# Values estimated by a neural network for possibly hypothetical materials

compound; space group; system; functional; remark; result
96.1In₂O₃·3.9TiO₂ glass; -; -; ML-r²SCAN; a learned potential made the glass; static dielectric constant 16.3
single-layer MoSSe (Se side down)/PdTe₂ interface; -; -; ML-r2SCAN+rVV10 with HSE06 band edges; this method failed a lab check; electron barrier 1.09 eV
P3121 BaZnO2(01-12) on Fm-3m SrS(100); -; -; ML-r2SCAN+rVV10 with HSE06 band edges; -; valence offset (film less substrate) -0.55 eV
C36H34N2; P-1; (010) surface, from the bulk band edges; ML-r²SCAN; -; ionization potential 4.94 eV
monoclinic BaGeN; C2/m; -; ML-r²SCAN; -; formation energy -0.63 eV/atom
amorphous Ge76Zr13Ti11 oxide; -; -; ML-r2SCAN+rVV10; a learned potential made the glass; density 3.88 g/cm³
tetragonal Nb₃Tc₂; I4/mmm; -; ML-r2SCAN+rVV10; -; formation energy -0.37 eV/atom
LaAgBi2; P4/nmm; -; ML-r2SCAN+rVV10; -; plasma frequency 4.33 eV